Crystal, Symmetry, Theory, Remark, Predicted energy band gap [eV]
Cs₂RbTaPo₄, I-42m, ML-r2SCAN+rVV10, -, 1.38
HoIrSi, Pnma, ML-r²SCAN, 4f levels left out, 0.00
SrY8GeS12, I-4m2, ML-r²SCAN, -, 0.08
SrCu2PdO4, Ama2, ML-r2SCAN+U, -, 0.91
TiNb3Zn, I4mm, ML-r²SCAN, -, 0.00
Ga₅RuRh₄, C2/m, ML-r²SCAN, -, 0.00
NaBaYBr₆, P-31c, ML-r2SCAN+rVV10, -, 4.91
BaNi5O9, Imm2, ML-r2SCAN+U, -, 0.47
Cs₄Sn₃W₈O₂₄, R3m, ML-r²SCAN, -, 1.53
K3Ta4O12, Im-3m, ML-r²SCAN, -, 0.00
Ba₂Cu₂Sb, I4/mmm, ML-r²SCAN, -, 0.00
Fe₂SBr₂, Ibam, ML-r2SCAN+rVV10, -, 0.88
NiIn4C2, P21, ML-r²SCAN, -, 0.00
Ba₂Fe₅Sn₄, Fmmm, ML-r²SCAN, -, 0.00
MnZn2Pt9Rh5, Fmmm, ML-r²SCAN, -, 0.00
Na₄TiO₄, P-42₁c, ML-r²SCAN, -, 4.02